* Ba2MgH6 (P-3m1), at 300 K: ML-r2SCAN isotope-pure lattice thermal conductivity (LTC) 6 W/m-K
* TiAl3 on H-terminated diamond(111): ML-r2SCAN interfacial energy 0.7 J/m²
* Cu2Zn (Cmcm): ML-r2SCAN modulus of rigidity (G) 46 GPa
* Ca4Bi2Te (I4/mmm, No. 139), Te-on-Bi antisite defect: ML-r²SCAN+rVV10 with HSE06 band edges (remark: further charges may be stable) ε(+/0) − Ev 1.2 eV
* Ba3SrSb3AsO14 (P21/c, No. 14): ML-r2SCAN average electron effective mass 0.5 m_0
* Si2As2Se2O13 (P21/c, No. 14): ML-r2SCAN high-frequency dielectric constant ε∞ 3.0
* Y2IrAg (001) (P4/mmm, No. 123): ML-BEEF-vdW, on RPBE's structures BEEF-vdW-computed energy of adsorption for OOH 1.8 eV
* Zn3Sn2O7 (I4/mmm, No. 139): ML-r2SCAN κL (avg., isotopically pure, 300 K, r2SCAN-BTE) 5 W/m-K
* Te-Ge-As glass (30 at.% Ge and 13 at.% As, balance Te): ML-r²SCAN+D3 (remark: a learned potential made the glass) energy of formation (E_form) 0.1 eV per atom
* Ge channel with a P0.7Y0.3O1.6N0.4 dielectric: ML-r²SCAN with hybrid band edges (remark: a learned potential made the glass; this method failed a lab check) electron barrier height 4.0 eV
* La2Tm3Ru2 (P-1): ML-r2SCAN modulus of rigidity (G) 22 GPa
* Sr2Cu2UTe5 (C2/m, No. 12): ML-r²SCAN+rVV10 valence-band hole effective mass 0.9 m_0